Ru2HfSb in P4/mmm by ML-r²SCAN -> interband part of Im ε(ω) at a photon energy of 5 eV 15
Ca3La4Zn20InAu6 in C222 by ML-r²SCAN -> interband part of Im ε(ω) at a photon energy of 5 eV 6.0
La5SbS4 in #139 by ML-r²SCAN+rVV10 -> interband part of Im ε(ω) at a photon energy of 5 eV 5.6
Pd2Zn3Al2 in #12 by ML-r²SCAN -> interband part of Im ε(ω) at a photon energy of 5 eV 6.7
ScS3 in #160 by ML-r²SCAN -> interband part of Im ε(ω) at a photon energy of 5 eV 6.9
Sr3Cu3Ag12SbS3 in Pmmm by ML-r²SCAN -> interband part of Im ε(ω) at a photon energy of 5 eV 5.1
Ge3SbTe2 in #164 by ML-r²SCAN+rVV10 -> interband part of Im ε(ω) at a photon energy of 5 eV 4.8
Y8ScTi3Fe4Si8 in #25 by ML-r²SCAN -> interband part of Im ε(ω) at a photon energy of 5 eV 8.1
Mg2AuBi in #123 by ML-r²SCAN -> interband part of Im ε(ω) at a photon energy of 5 eV 3.4
Gd2Ag3ZnMg4 in #115 by ML-r²SCAN -> interband part of Im ε(ω) at a photon energy of 5 eV 4.3
ErAgGa in #189 by ML-r²SCAN -> interband part of Im ε(ω) at a photon energy of 5 eV 6.6
LiAm8Sb3Te7S in #155 by ML-r²SCAN+rVV10 -> interband part of Im ε(ω) at a photon energy of 5 eV 8.4
Hf3In2B4 in P-3m1 by ML-r²SCAN -> interband part of Im ε(ω) at a photon energy of 5 eV 9
Ba2AgIr3As4 in C2/c by ML-r²SCAN -> interband part of Im ε(ω) at a photon energy of 5 eV 7.8
TaNi5 in #12 by ML-r²SCAN -> interband part of Im ε(ω) at a photon energy of 5 eV 9
Ti2Ni2Ir2ZnLa in #115 by ML-r²SCAN -> interband part of Im ε(ω) at a photon energy of 5 eV 9
Ti5Zn4Ga in #123 by ML-r²SCAN -> interband part of Im ε(ω) at a photon energy of 5 eV 9
Sr3Ga2In4 in #12 by ML-r²SCAN -> interband part of Im ε(ω) at a photon energy of 5 eV 4.1
Ba3PdPt8 in #166 by ML-r²SCAN -> interband part of Im ε(ω) at a photon energy of 5 eV 6.6
Ni2PdSe4 in #2 by ML-r²SCAN -> interband part of Im ε(ω) at a photon energy of 5 eV 5.2
MnPt5Zn4 in #123 by ML-r²SCAN -> interband part of Im ε(ω) at a photon energy of 5 eV 6.6
ZrPd2Pt in P4/mmm by ML-r²SCAN -> interband part of Im ε(ω) at a photon energy of 5 eV 9
BaNa3Ag3Ir8Au6 in #160 by ML-r²SCAN -> interband part of Im ε(ω) at a photon energy of 5 eV 5.2
Ba2TiTaS6 in #166 by ML-r²SCAN -> interband part of Im ε(ω) at a photon energy of 5 eV 6.7